Calculated results with some random noise added

We ran approximate HSE06 on the nearest-neighbour pair of a single Nb atom replacing Zr and the Zr vacancy in monoclinic ZrO2 (remark: the host may rearrange around Nb_Zr–v_Zr(+1); the host may rearrange around v_Zr(0); v_Zr can rearrange into a lower defect) and found that its Fermi-level-dependent binding energy at the host's own trapped hole's level is 0.03 eV.
When La substituting for Al immediately neighbouring substitutional La on the Al site in alpha-Al2O3 (R-3c) is calculated with approximate HSE06, the binding energy with pair and constituents neutral is 0.16 eV.
We ran approximate HSE06 on the Al-on-La substitution paired with interstitial O at nearest-neighbour distance in hexagonal La2O3 (remark: the host may rearrange around Al_La–O_i(+2)) and found that its transition level above valence band (+2/+1) is 0.78 eV.
When the Al_Si-H_i pair in 4H-SiC is calculated with approximate HSE06, the transition level above valence band (0/-2) is 2.96 eV.
We ran approximate HSE06 on N on P's site next to a vacancy of In in zinc-blende InP (remark: N_P–v_In can rearrange into a lower defect; v_In can rearrange into a lower defect) and found that its binding energy for N_P(0) + v_In(-3) → N_P–v_In(-3) is 0.56 eV.
When the nearest-neighbour pair of one Sn atom in place of a host Hf atom and an extra N atom between lattice sites in monoclinic HfO2 (P21/c) is calculated with approximate HSE06, the +1/0 ionization level above the VBM is 2.35 eV.
We ran approximate HSE06 on Zn on Si's site next to interstitial O in diamond cubic Si and found that its charge-neutral pair binding energy is 0.4 eV.
We ran approximate HSE06 on N occupying one O site and La at a site normally held by Zr on neighbouring sites in HfZrO4 (Pc) (an ordered alloy) and found that its +1/0 thermodynamic level (from VBM) is 1.81 eV.
We ran approximate HSE06 on a single Sn atom replacing Ga and B substituting for Ga side by side in wurtzite GaN and found that its stabilization energy of the pair in B_Ga(0) + Sn_Ga(+1) → B_Ga–Sn_Ga(+1) is -0.15 eV.
We ran approximate HSE06 on interstitially diffusing Ge with charge 0 in BN (F-43m) (zinc-blende) and found that its long-range migration barrier (in all three dimensions) is 6.26 eV.
We ran approximate HSE06 on magnesium on the aluminum site beside a Li_Al substitution in 2H-AlN and found that its binding energy of the complex formed via Li_Al(+1) + Mg_Al(0) → Li_Al–Mg_Al(+1) is 0.7 eV.
When Be on Ga's site next to a vacancy of Ga in β-Ga2O3 is calculated with approximate HSE06 (remark: Be_Ga–v_Ga can rearrange into a lower defect; v_Ga can rearrange into a lower defect), the energy lowering upon pairing, Be_Ga(-1) + v_Ga(-1) → Be_Ga–v_Ga(-2) is -0.12 eV.